Rough figures, taken from calculations and perturbed at random.

Applied to hydrogen in an interstitial position neighboring hydrogen in an interstitial position in low quartz (SiO2), approximate PBE0 gives the Eb (H_i[−1] + H_i[+1] ⇌ (H_i-H_i)[0], energy released on pairing) as 4.05 eV.
Approximate HSE | nitrogen at a substitutional site neighboring tin at a substitutional site in c-Si | Eb (N_Si[0] + Sn_Si[0] ⇌ (N_Si-Sn_Si)[0], energy released on pairing) | 0.36 eV
Density functional theory with approximate HSE puts the Eb (EF at the CBM, energy released on pairing) for silicon at a substitutional site neighboring silicon at a substitutional site in cubic diamond (C) at about -2.63 eV.
For an oxygen substitutional on nitrogen neighboring oxygen in an interstitial position in β-Si3N4 (remark: the host may rearrange around O_i(-2)), the Eb (EF at midgap, energy released on pairing) expected from approximate HSE is about 3.4 eV.
Checked the approximate HSE Eb (EF at the VBM, energy released on pairing) for an aluminum substitutional on gallium neighboring hydrogen in an interstitial position in wurtzite GaN (P63mc) and got -0.09 eV.
For Mg on Hf's site next to Nb on Hf's site in monoclinic HfO2 (P21/c) (remark: the host may rearrange around Mg_Hf–Nb_Hf(+1)), we find the approximate HSE Eb (Mg_Hf[0] + Nb_Hf[+1] ⇌ (Mg_Hf-Nb_Hf)[+1], energy released on pairing) to be about 0.55 eV.
[approximate HSE] The Eb (B_Al[0] + O_N[−1] ⇌ (B_Al-O_N)[−1], energy released on pairing) for a boron substitutional on aluminum neighboring an oxygen substitutional on nitrogen in wurtzite AlN (P63mc) is about 1.3 eV.
The approximate r²SCAN prediction for the Eb (S_O[+6] + Y_Hf[−1] ⇌ (S_O-Y_Hf)[+5], energy released on pairing) of S on O's site next to Y on Hf's site in monoclinic HfO2 (P21/c) (remark: the host may rearrange around S_O–Y_Hf(+5); S_O–Y_Hf(+5) may not be converged; the host may rearrange around S_O(+6); S_O(+6) may not be converged; a level of S_O–Y_Hf may be missing) is about 2.21 eV.
